Surrogate-model predictions

Calculations on the hexagonal NbB$_2$(0001)/B2 NdCd(110) interface with ML-predicted r2SCAN+rVV10 yield a work of separation per unit area of 3.4 J m-2.